Estimates for ideal, clean interfaces

With ML-estimated r2SCAN+rVV10, we obtain for AuZn(100) [Pm-3m] on a VN(100) [Fm-3m] substrate an interfacial work of separation of 1.49 J/m2. With ML-estimated r2SCAN+rVV10, we obtain for Rh(111) on Hf-ended SrHfO3(010) (orthorhombic perovskite structure) (remark: this method failed a lab check: a work of adhesion's change between two substrates) an interfacial work of separation of 1.67 J/m2. Calculations on LaNi2(110) [Fd-3m] on a Zr5Te6(11-20) [P-3m1] substrate with ML-estimated r2SCAN+rVV10 yield an interfacial work of separation of 2.21 J/m2. Calculations on P63/mcm Ti5Si3(10-11) on P-3m1 SrMg2Sb2(10-11) with ML-estimated r2SCAN+rVV10 (remark: this method failed a lab check: work of separation) yield an interfacial work of separation of 1.6 J/m2. Calculations on Nb3Pt(110) [Pm-3n] on a Cu3VS4(110) [P-43m] substrate with ML-estimated r2SCAN+rVV10 (remark: this method failed a lab check: work of separation) yield an interfacial work of separation of 2.91 J/m2. With ML-estimated r2SCAN+rVV10, we obtain for SiTe2(0001) [P-3m1] on a PtCoO2(01-12) [R-3m] substrate an interfacial work of separation of 0.97 J/m2. With ML-estimated r2SCAN+rVV10, we obtain for Ti2O(10-10) [P-3m1] on a RbSmSe2(10-14) [R-3m] substrate (remark: this method failed a lab check: work of separation) an interfacial work of separation of 1.9 J/m2. With ML-estimated r2SCAN+rVV10, we obtain for Ta2N(0001) [P-31m] on a NdTe(100) [Fm-3m] substrate an interfacial work of separation of 2.42 J/m2. Calculations on NdPt2(110) [Fd-3m] on a PdSb2(110) [Pa-3] substrate with ML-estimated r2SCAN+rVV10 yield an interfacial work of separation of 2.52 J/m2. With ML-estimated r2SCAN+rVV10, we obtain for As(0001) [R-3m] on a ZrRu(110) [Pm-3m] substrate an interfacial work of separation of 2.25 J/m2. With ML-estimated r2SCAN+rVV10, we obtain for Ba(110)/TaSi2(11−21) (remark: this method has passed no lab check, and failed one on pairs that react) an interfacial work of separation of 1.85 J/m2. With ML-estimated r2SCAN+rVV10, we obtain for KAuO2(010) [Pmmm] on a GaAs(110) [F-43m] substrate an interfacial work of separation of 0.25 J/m2.